Estimated by a model fitted to DFT

With ML-predicted r2SCAN+rVV10, we obtain for R-3m PtCoO<sub>2</sub>(0001) on a P4/nmm LaCuOS(001) substrate (remark: this method failed a lab check: work of separation) an ideal work of separation (W<sub>sep</sub>) of 2.57 J/m^2. With ML-predicted r2SCAN+rVV10, we obtain for I4<sub>1</sub>/a ZrGeO<sub>4</sub>(112) on a P-6m2 InSe(0001) substrate an ideal work of separation (W<sub>sep</sub>) of 0.3 J/m^2. With ML-predicted r2SCAN+rVV10, we obtain for P63/mcm Sc5Ge3(10-10) on P4/nmm LaSF(101) (remark: this method failed a lab check: work of separation) an ideal work of separation (W<sub>sep</sub>) of 1.77 J/m^2. Calculations on Fm-3m HfN(100) on a Pm-3n Cr<sub>3</sub>Si(100) substrate with ML-predicted r2SCAN+rVV10 yield an ideal work of separation (W<sub>sep</sub>) of 4.07 J/m^2. Calculations on R-3m PdCoO2(01-12) on Fdd2 Sr3P4(010) with ML-predicted r2SCAN+rVV10 (remark: this method failed a lab check: work of separation) yield an ideal work of separation (W<sub>sep</sub>) of 1.31 J/m^2. Calculations on I4/m Ga<sub>2</sub>Te<sub>5</sub>(121) on an I4/mmm Th<sub>2</sub>N<sub>2</sub>Te(103) substrate with ML-predicted r2SCAN+rVV10 yield an ideal work of separation (W<sub>sep</sub>) of 0.83 J/m^2. With ML-predicted r2SCAN+rVV10, we obtain for P4/nmm ZrS(001) on a Pm-3m TbHg(111) substrate an ideal work of separation (W<sub>sep</sub>) of 1.49 J/m^2. Calculations on P-3m1 SrMg<sub>2</sub>Sb<sub>2</sub>(0001) on a F-43m GaAs(111)B substrate with ML-predicted r2SCAN+rVV10 yield an ideal work of separation (W<sub>sep</sub>) of 1.23 J/m^2. With ML-predicted r2SCAN+rVV10, we obtain for P6<sub>3</sub>/mmc Ru(0001) on a C2/m NbTe<sub>2</sub>(20-1) substrate an ideal work of separation (W<sub>sep</sub>) of 2.06 J/m^2. Calculations on Fm-3m LiH(100) on a Pmn2<sub>1</sub> Ag<sub>3</sub>PS<sub>4</sub>(010) substrate with ML-predicted r2SCAN+rVV10 yield an ideal work of separation (W<sub>sep</sub>) of 0.4 J/m^2. With ML-predicted r2SCAN+rVV10, we obtain for P42/mnm NiF2(100) on Fm-3m K2O(110) an ideal work of separation (W<sub>sep</sub>) of 1.3 J/m^2. Calculations on Fm-3m Rh(111) on a Fm-3m KBr(100) substrate with ML-predicted r2SCAN+rVV10 (remark: this method failed a lab check: work of separation) yield an ideal work of separation (W<sub>sep</sub>) of 0.53 J/m^2. Calculations on P4/mmm CoPt(001) on a P-6m2 WC(10-11) substrate with ML-predicted r2SCAN+rVV10 yield an ideal work of separation (W<sub>sep</sub>) of 4.7 J/m^2. Calculations on I-42d CuInSe<sub>2</sub>(101) on a Fm-3m Li<sub>2</sub>O(111) substrate with ML-predicted r2SCAN+rVV10 yield an ideal work of separation (W<sub>sep</sub>) of 0.25 J/m^2. Calculations on I4/mcm Zr<sub>2</sub>Ni(211) on a P6<sub>3</sub>/mmc Nb<sub>2</sub>AlC(0001) substrate with ML-predicted r2SCAN+rVV10 yield an ideal work of separation (W<sub>sep</sub>) of 4.29 J/m^2. Calculations on F-43m BAs(111)A on a P-3m1 BaMg<sub>2</sub>P<sub>2</sub>(0001) substrate with ML-predicted r2SCAN+rVV10 yield an ideal work of separation (W<sub>sep</sub>) of 1.11 J/m^2. With ML-predicted r2SCAN+rVV10, we obtain for Pmmn Ag<sub>3</sub>Sn(001) on a Pmc2<sub>1</sub> ScAlN<sub>2</sub>(100) [wurtzite (11-20)] substrate (remark: this method failed a lab check: work of separation) an ideal work of separation (W<sub>sep</sub>) of 1.24 J/m^2. Calculations on I4/mmm NbPd<sub>3</sub>(001) on a Fdd2 PtF<sub>4</sub>(010) substrate with ML-predicted r2SCAN+rVV10 (remark: this method failed a lab check: work of separation) yield an ideal work of separation (W<sub>sep</sub>) of 4.27 J/m^2. Calculations on Pm-3m MgPd(111) on a Pnnm NiSb<sub>2</sub>(010) substrate with ML-predicted r2SCAN+rVV10 yield an ideal work of separation (W<sub>sep</sub>) of 2.14 J/m^2. Calculations on the interface between Cu<sub>3</sub>Au(111) and Mo-ended Mo<sub>2</sub>B(001) with ML-predicted r2SCAN+rVV10 (remark: this method has passed no lab check, and failed one on pairs that react) yield a separation work of 3.86 J/m^2. With ML-predicted r2SCAN+rVV10, we obtain for P63/mmc Sr(10-10) on P63/mmc Be(10-10) an ideal work of separation (W<sub>sep</sub>) of 2.01 J/m^2. Calculations on Fm-3m RbF(100) on a Fm-3m ThO<sub>2</sub>(111) substrate with ML-predicted r2SCAN+rVV10 yield an ideal work of separation (W<sub>sep</sub>) of 0.41 J/m^2. Calculations on P6/mmm MgB<sub>2</sub>(10-11) on a P4mm PbTiO<sub>3</sub>(100) substrate with ML-predicted r2SCAN+rVV10 (remark: this method failed a lab check: work of separation) yield an ideal work of separation (W<sub>sep</sub>) of 1.76 J/m^2. Calculations on I4/mcm Ta<sub>5</sub>Si<sub>3</sub>(101) on a Pm-3m BaNbO<sub>3</sub>(111) substrate with ML-predicted r2SCAN+rVV10 yield an ideal work of separation (W<sub>sep</sub>) of 3.1 J/m^2. With ML-predicted r2SCAN+rVV10, we obtain for Pnnm CaCl<sub>2</sub>(010) on a Fd-3m Ca<sub>2</sub>Nb<sub>2</sub>O<sub>7</sub>(110) substrate an ideal work of separation (W<sub>sep</sub>) of 0.41 J/m^2. With ML-predicted r2SCAN+rVV10, we obtain for Fm-3m Th(111) on Pnma LaYO3(110) (remark: this method failed a lab check: work of separation) an ideal work of separation (W<sub>sep</sub>) of 1.52 J/m^2. Calculations on P42/mnm RuO2(100) on F-43m ZnTe(110) with ML-predicted r2SCAN+rVV10 (remark: this method failed a lab check: work of separation) yield an ideal work of separation (W<sub>sep</sub>) of 0.91 J/m^2. With ML-predicted r2SCAN+rVV10, we obtain for Fm-3m Ag(110) on P6/mmm TiB2(10-12) an ideal work of separation (W<sub>sep</sub>) of 2.53 J/m^2. With ML-predicted r2SCAN+rVV10, we obtain for Im-3m Na(100) on a C2/m Lu<sub>2</sub>Si<sub>2</sub>O<sub>7</sub>(010) substrate (remark: this method failed a lab check: work of separation) an ideal work of separation (W<sub>sep</sub>) of 0.94 J/m^2. With ML-predicted r2SCAN+rVV10, we obtain for P-31m SrSb<sub>2</sub>O<sub>6</sub>(10-12) on a F-43m ZnS(110) substrate an ideal work of separation (W<sub>sep</sub>) of 0.85 J/m^2. Calculations on Im-3m W(100) on a P-3m1 Ag<sub>2</sub>F(10-10) substrate with ML-predicted r2SCAN+rVV10 yield an ideal work of separation (W<sub>sep</sub>) of 3.2 J/m^2. Calculations on Fm-3m Ir(100) on Pm-3m TiTc(110) with ML-predicted r2SCAN+rVV10 yield an ideal work of separation (W<sub>sep</sub>) of 6.19 J/m^2.